Compound & Space group & System & Functional & Result \\
\hline
Ga$_{15}$Al$_{16}$Ru$_{2}$As$_{31}$ & R3m & (11$\bar{2}$3)-oriented surface & ML-r2SCAN & surface energy 0.98 J/m² \\
RaCo$_{2}$(AsO$_{4}$)$_{2}$ & R$\bar{3}$ & neutral radium-site vacancy, Ra-rich & ML-r²SCAN+U & formation energy 9.81 eV \\